# Learned estimates of DFT results

a-(ZnO)0.547(P2O5)0.143(Ga2O3)0.099(GeO2)0.211
functional: ML-r²SCAN+rVV10
remark: a learned potential made the glass
energy of formation ΔEf: -1.99 eV per atom

C18H32N4O4 (space group P-1)
functional: ML-r²SCAN+rVV10
formation energy: -0.27 eV per atom

Rh(001)/shcherbinaite-type V2O5(001) interface
functional: ML-r²SCAN+rVV10 with HSE06 band edges
electron barrier height: 0.49 eV

Pnma NiSi(001) on R-3m RbYS2(10-14)
functional: ML-r²SCAN+rVV10
remark: this method failed a lab check
work per unit area to separate the interface into two free surfaces: 0.92 J m⁻²

intermetallic NbCo3 (space group R-3m), (01-12)-oriented surface
functional: ML-r2SCAN
surface energy per unit area: 2.56 J m⁻²

Cs2BaZn4Ga4Sb8O32 (space group P1)
functional: ML-r2SCAN
total (electronic + ionic) dielectric constant: 10.2

MgTi2VF10 (magnesium titanium vanadium fluoride) (space group P-1)
functional: ML-r²SCAN+U+rVV10
formation energy: -3.53 eV per atom

crystalline TiYN2 on amorphous ZrO2
functional: ML-r2SCAN
remark: a learned potential made the glass
rigid work of separation: 2.42 J m⁻²

a-(In2O3)0.22(ZnO)0.402(GeO2)0.378
functional: ML-r²SCAN+rVV10
remark: a learned potential made the glass
energy of formation ΔEf: -1.72 eV per atom

SnMg2SiP4 (space group I-4), Tl_Mg, growth conditions giving the lowest defect formation energy
functional: ML-r²SCAN with HSE06 band edges
remark: further charges may be stable
ΔHf (EF = E_VBM + Eg/2): 0.42 eV

CeSO5H (space group P21/c)
functional: ML-r²SCAN+U
formation energy: -2.39 eV per atom

In18Sc12Si5S20 (space group P3m1), (11-20)-oriented surface
functional: ML-r2SCAN
WF: 4.02 eV

In0.1875Ga0.8125As0.5625P0.4375/InxGa1−xAs (x = 0.1875) (substrate: GaAs(110))
functional: ML-HSE06 with spin–orbit coupling
remark: this method failed a lab check
electron barrier from the first layer into the second layer: -0.19 eV

Pt3Sn(111)/Ti-terminated orthorhombic perovskite-type CaTiO3(010) interface
functional: ML-r²SCAN+rVV10 with HSE06 band edges
electron barrier height: 0.89 eV

Ti24N31 (titanium nitride) (space group Cmmm), (100)-oriented surface
functional: ML-r2SCAN
surface energy per unit area: 1.33 J m⁻²

intermetallic Np2Pt2Bi (space group P4/mbm)
functional: ML-r2SCAN
bare plasma frequency ωpl: 2.45 eV

Sm2Rh3Ga9 (space group Cmcm), Sm and Ga on each other's sites, charge: 0
functional: ML-r2SCAN
energy cost of swapping two nearby atoms: 2.68 eV

CaZnO2 (calcium zinc oxide) (space group R-3m), (10-14)-oriented surface
functional: ML-r2SCAN
E_vac − E_VBM: 4.57 eV

C20H14O2 (space group P-1), F on O's site
functional: ML-r²SCAN+rVV10 with HSE06 band edges
remark: further charges may be stable
trap level Et − Ev (+/0): 1.25 eV

CrOH3 (space group P41)
functional: ML-r²SCAN+U
effective mass of electrons: 2.03 mₑ

intermetallic SrPdAl4 (space group P21/m)
functional: ML-r2SCAN
predicted energy gap: 0.00 eV

a-Al0.67Y0.33O0.6N0.6
functional: ML-r²SCAN with HSE06's shift
remark: a learned potential made the glass; this method failed a lab check
predicted Eg (Tauc): 3.94 eV

Na2PdF5 (sodium palladium fluoride) (space group P21/c), Cl_F
functional: ML-HSE06
remark: further charges may be stable
trap level Et − Ev (0/-): 3.01 eV

a-Al22Ge23Sb6Se5S44
functional: ML-r²SCAN+D3
remark: a learned potential made the glass
per-atom formation energy: -0.66 eV per atom

SrYF5 (strontium yttrium fluoride) (space group C2/c), Zr_Y, growth conditions giving the lowest defect formation energy
functional: ML-r²SCAN with HSE06 band edges
remark: further charges may be stable
ΔHf (EF = E_VBM + Eg/2): -1.95 eV

film of cubic KMnF3(100) on cubic YIr2(110)
functional: ML-r²SCAN+rVV10
remark: this method failed a lab check
work per unit area to separate the interface into two free surfaces: 1.94 J m⁻²

K0.5Na0.5Ta0.5Sb0.5O3/BaxPb1−xHfO3 (x = 0.5) (substrate: YGa0.75Lu0.25O3(001))
functional: an ML model of a dielectric-dependent hybrid with spin–orbit coupling
remark: this method failed a lab check
hole barrier from the first layer into the second layer: -1.36 eV

amorphous Sb18Ge17Se65
functional: ML-r²SCAN+D3
remark: a learned potential made the glass
predicted band gap excluding tail states: 1.70 eV

tantalum ditelluride (space group R3m), V_Te migration, path: the easiest
functional: ML-r²SCAN+rVV10 on a learned potential's paths
diffusion energy barrier: 1.29 eV

GdZn2VO6 (gadolinium zinc vanadium oxide) (space group P-1)
functional: ML-DD-RSH-CAM with spin-orbit coupling
predicted energy gap: 5.55 eV

SrZrO3/PbZrxSn1−xO3 (x = 0.5) (substrate: Ba0.5Sr0.5Zr0.75Ti0.25O3(001))
functional: an ML model of a dielectric-dependent hybrid with spin–orbit coupling
remark: this method failed a lab check
hole barrier from the first layer into the second layer: -1.09 eV

Sr6Mg23Zn (space group Fm-3m)
functional: ML-r²SCAN, quasi-harmonic to first order
average linear CTE at 300 K (r2SCAN): 19.1 ppm/°C